Properties predicted by machine learning for real and hypothetical materials (not calculations).

ML-r²SCAN predicts that monoclinic Ag₆Re₉H₅S₂₀ in No. 15 has a mean electron mass of 2.32 electron masses.

ML-r2SCAN+rVV10 predicts that Rb3LiAg2P2 in Pm has a mean electron mass of 0.39 electron masses.

ML-r2SCAN+rVV10 gives monoclinic AlNaSeS in No. 9 a mean electron mass of 0.29 electron masses.

ML-r2SCAN+rVV10 gives SrAu2O2 in I41/amd a mean electron mass of 0.46 electron masses.

ML-r2SCAN+rVV10 gives orthorhombic C₁₀H₈Br₂ZnF₂ in No. 50 a mean electron mass of 3.0 electron masses.

ML-r²SCAN gives monoclinic GaCsP₄O₁₂ in No. 12 a mean electron mass of 0.56 electron masses.

ML-r2SCAN+rVV10 predicts that Ba2ScAlSe5 in Cmc21 has a mean electron mass of 0.61 electron masses.

ML-r²SCAN gives monoclinic MnCaB₂O₆ in No. 15 a mean electron mass of 5.0 electron masses.

ML-r²SCAN gives orthorhombic Bi₂Rb₃F₉ in No. 20 a mean electron mass of 1.72 electron masses.

ML-r2SCAN+U predicts that rhombohedral Mn₂NiF₆ in No. 146 has a mean electron mass of 6.6 electron masses.

ML-r2SCAN+rVV10 gives orthorhombic In₃Na₃Ge₃Se₄S₈ in No. 41 a mean electron mass of 0.47 electron masses.

ML-r²SCAN gives rhombohedral AuSn₂Zr₂F₁₃ in No. 148 a mean electron mass of 3.5 electron masses.